ML-r2SCAN meta-GGA predicts that TmTaIr2PdPt (C2/m) has a reflectance (dip in reflectance) of 50.3 %.

ML-r2SCAN+rVV10 predicts that Ba2GaSbAs (P21/m) has a reflectance (dip in reflectance) of 29.0 %.

ML-r2SCAN meta-GGA predicts that TaCrNdO (P4/nmm, #129) has a reflectance (dip in reflectance) of 43.2 %.

ML-r2SCAN meta-GGA gives Au16Cu2Sc3Y3 (I4/mmm, #139) a reflectance (dip in reflectance) of 43.5 %.

ML-r2SCAN meta-GGA gives Sn3C2Se (P63/mmc, #194) a reflectance (dip in reflectance) of 33.9 %.

ML-r2SCAN meta-GGA gives Mg2ZnSc6 (P-62m, #189) a reflectance (dip in reflectance) of 43.8 %.

ML-r2SCAN meta-GGA gives Rh6Fe4Ga (I4/mmm, #139) a reflectance (dip in reflectance) of 56.8 %.

ML-r2SCAN+rVV10 gives Bi3AuBa (Pmn21, #31) a reflectance (dip in reflectance) of 48.9 %.

ML-r2SCAN meta-GGA gives AuPdTmY2Ca (P3m1, #156) a reflectance (dip in reflectance) of 37.1 %.

ML-r2SCAN meta-GGA gives Zn3AuSc2 (P-3m1, #164) a reflectance (dip in reflectance) of 40.7 %.

ML-r2SCAN meta-GGA predicts that Sc3Sb7Te3Pd3 (Imm2) has a reflectance (dip in reflectance) of 50.4 %.

ML-r2SCAN+rVV10 predicts that Ba4SbOSe2 (Imma, #74) has a reflectance (dip in reflectance) of 15.3 %.